Surrogate-model predictions

According to ML-predicted HSE06, an Y–Hf defect pair (Y_Si–Hf_Si) in β-Si3N4 has a pair binding energy for Hf_Si[0] + Y_Si[0] -> (Hf_Si-Y_Si)[0] (isolated defects minus complex) of 0.24 eV.
At the ML-HSE06 level, a Se–La defect pair (Se_O–La_Si) in sinoite (Si2N2O) shows a pair binding energy for La_Si[−1] + Se_O[0] -> (La_Si-Se_O)[−1] (isolated defects minus complex) of 0.43 eV.
According to estimated HSE06, a N–Mo defect pair (N_O–Mo_Ga) in beta-Ga2O3 (C2/m, monoclinic) has a pair binding energy for Fermi level in the middle of the gap (isolated defects minus complex) of 1.12 eV.
According to surrogate HSE06, a W–Lu defect pair (W_Hf–Lu_Hf) in hafnium oxide (HfO2) (Pca21, orthorhombic) has a pair binding energy for Lu_Hf[−1] + W_Hf[−4] -> (Lu_Hf-W_Hf)[−5] (isolated defects minus complex) of -0.38 eV.
According to surrogate HSE06, a N–vacancy defect pair (N_i–V_C) in C (Fd-3m, cubic) has a pair binding energy for neutral pair from neutral constituents (isolated defects minus complex) of 6.55 eV.
According to ML-predicted HSE06, a Be–vacancy defect pair (Be_i–V_Al) in corundum (Al2O3) has a pair binding energy for V_Al[−1] + Be_i[+2] -> (V_Al-Be_i)[+1] (isolated defects minus complex) of 3.06 eV.
According to ML-HSE06, Sn on Si's site next to vanadium (V, which isn't a vacancy) on Si's site in diamond cubic Si (Fd-3m) has a pair binding energy for Sn_Si[0] + vanadium_Si[−1] -> (Sn_Si-vanadium_Si)[−1] (isolated defects minus complex) of 0.1 eV.
According to ML-predicted HSE06, a Cu–C defect pair (Cu_i–C_Ga) in ZB GaAs has a pair binding energy for Fermi level at the conduction band minimum (isolated defects minus complex) of 1.35 eV.